Estimates for ideal, clean interfaces

surrogate r2SCAN+rVV10 predicts that cubic iridium(111) on top of tetragonal NbGa3(101) has a work of separation (WoS) of 4.52 J m-2.